| Formula | Theory | Remark | Separation work [J m⁻²] |
|---|---|---|---|
| Pbca ZnAs(010) on I4/mmm BaO2(001) | ML-r²SCAN+rVV10 | this method failed a lab check | 0.43 |
| Si3Ge(112) [P-4m2] [diamond structure (110)]/ZnPtF6(01-12) [R-3] junction | ML-r²SCAN+rVV10 | this method failed a lab check | 2.26 |
| NdAlO3(11-20) [R-3c]/Nb21S8(110) [I4/m] junction | ML-r²SCAN+rVV10 | this method failed a lab check | 2.09 |
| Ba3SnO(110) [Pm-3m]/Bi2Al4O9(010) [Pbam] junction | ML-r²SCAN+rVV10 | this method failed a lab check | 1.39 |
| Y2C(0001) [R-3m]/KBr(100) [Fm-3m] junction | ML-r²SCAN+rVV10 | this method failed a lab check | 0.35 |
| Fm-3m NbC(100) on R-3m PtCoO2(01-12), fit 4 | ML-r²SCAN+rVV10 | this method failed a lab check | 1.93 |
| TaN(10-10) [P-62m]/AgCu2PS4(110) [Pmn21] junction | ML-r²SCAN+rVV10 | this method failed a lab check | 2.27 |
| R-3m Ba3P2O8(0001) on I4/m CsAgO(110) | ML-r²SCAN+rVV10 | this method failed a lab check | 0.53 |
| Ag(110) [Fm-3m]/Rb2O(111) [Fm-3m] junction | ML-r²SCAN+rVV10 | this method failed a lab check | 0.49 |
| Fm-3m ScB12(100) on I4/mcm TlInSe2(110) | ML-r²SCAN+rVV10 | this method failed a lab check | 0.67 |
| NbAs(103) [I41md]/CuBS2(101) [I-42d] junction | ML-r²SCAN+rVV10 | this method failed a lab check | 1.07 |
| R-3m MgCN2(11-20) on Pnma CaSc2O4(100) | ML-r²SCAN+rVV10 | this method failed a lab check | 1.06 |